Properties predicted by machine learning for known or invented materials (not first-principles results)

1. CS in P4/nmm, tetragonal: ML-r²SCAN+rVV10 effective mass of conduction electrons within the a–b plane 0.58 mₑ
2. RbCdInF₆ in P-31c, trigonal: ML-DFT (r2SCAN) effective mass of conduction electrons within the a–b plane 0.61 mₑ
3. Y₄Si₂O₇S₃ in I4₁/amd, tetragonal: ML-DFT (r2SCAN) effective mass of conduction electrons within the a–b plane 1.74 mₑ
4. CsTl2Tb3F12 in R-3m: ML-DFT (r2SCAN) effective mass of conduction electrons within the a–b plane 1.52 mₑ
5. NaCeO₂ in I4₁/amd, tetragonal: ML-r²SCAN+U effective mass of conduction electrons within the a–b plane 0.53 mₑ
6. Cs₂Rb₂HgAs₂ in R-3m, rhombohedral: ML-r²SCAN+rVV10 effective mass of conduction electrons within the a–b plane 0.33 mₑ
7. SrCuMg₁₄O₁₆ in P4/mmm, tetragonal: ML-DFT (r2SCAN) effective mass of conduction electrons within the a–b plane 6.0 mₑ
8. ZnTc₂O₈ in P-3m1, trigonal: ML-r²SCAN+U+rVV10 effective mass of conduction electrons within the a–b plane 4.1 mₑ
9. RaTeSi2F7 in I4/mmm: ML-r²SCAN+U effective mass of conduction electrons within the a–b plane 1.52 mₑ
10. MnOsO3 in P-31m: ML-DFT (r2SCAN) effective mass of conduction electrons within the a–b plane 2.30 mₑ
11. K4Ru2OCl10 in I4/mmm: ML-r²SCAN+rVV10 effective mass of conduction electrons within the a–b plane 21.2 mₑ
12. Ba2CrNbO6 in P63/mmc: ML-r²SCAN+U effective mass of conduction electrons within the a–b plane 1.28 mₑ
13. RbLi₂Mg₂F₇ in I4/mmm, tetragonal: ML-DFT (r2SCAN) effective mass of conduction electrons within the a–b plane 0.58 mₑ
14. Rb₃La(BO₃)₂ in P-3m1, trigonal: ML-DFT (r2SCAN) effective mass of conduction electrons within the a–b plane 0.61 mₑ
15. H₂PbWO₆ in R3, rhombohedral: ML-DFT (r2SCAN) effective mass of conduction electrons within the a–b plane 0.83 mₑ
16. Sb₆SnSe₁₀ in R-3m, rhombohedral: ML-r²SCAN+rVV10 effective mass of conduction electrons within the a–b plane 0.157 mₑ
17. Cs₂Zr₃Tl₄Cd₃Se₁₂ in P-4m2, tetragonal: ML-r²SCAN+rVV10 effective mass of conduction electrons within the a–b plane 1.06 mₑ
18. AgCd₂AlTe₄ in I-42m, tetragonal: ML-r²SCAN+rVV10 effective mass of conduction electrons within the a–b plane 0.127 mₑ
19. CaNi2(SbO4)2 in R-3: ML-r²SCAN+U effective mass of conduction electrons within the a–b plane 0.37 mₑ
20. CaTiWO6 in P-31c: ML-DFT (r2SCAN) effective mass of conduction electrons within the a–b plane 3.5 mₑ
21. LiMg(NH₃)₂(SiH₄)₃ in P6₃/m, hexagonal: ML-DFT (r2SCAN) effective mass of conduction electrons within the a–b plane 1.02 mₑ
22. TeOI4 in I4: ML-r²SCAN+rVV10 effective mass of conduction electrons within the a–b plane 0.53 mₑ
23. NaLi₆SbO₆ in R-3m, rhombohedral: ML-DFT (r2SCAN) effective mass of conduction electrons within the a–b plane 0.53 mₑ
24. Ge4SSe3 in R3m: ML-r²SCAN+rVV10 effective mass of conduction electrons within the a–b plane 0.31 mₑ
25. FeGeTaO₆ in P4₂nm, tetragonal: ML-r²SCAN+U effective mass of conduction electrons within the a–b plane 6.3 mₑ
26. HgCd₄F₁₀ in R-3m, rhombohedral: ML-DFT (r2SCAN) effective mass of conduction electrons within the a–b plane 0.40 mₑ
27. K₂PbTeO₆ in R3, rhombohedral: ML-DFT (r2SCAN) effective mass of conduction electrons within the a–b plane 0.45 mₑ
28. AcMgHgI in R-3m: ML-r²SCAN+rVV10 effective mass of conduction electrons within the a–b plane 0.38 mₑ
29. BaCl₂F₈ in I-4, tetragonal: ML-DFT (r2SCAN) effective mass of conduction electrons within the a–b plane 4.8 mₑ
30. LaCeAg2O2Te2 in P4mm: ML-DFT (r2SCAN) effective mass of conduction electrons within the a–b plane 4.5 mₑ
31. CaAlGeF in P4/nmm, tetragonal: ML-DFT (r2SCAN) effective mass of conduction electrons within the a–b plane 0.242 mₑ
32. CaTa₄O₁₁ in P6₃22, hexagonal: ML-r²SCAN+rVV10 effective mass of conduction electrons within the a–b plane 5.5 mₑ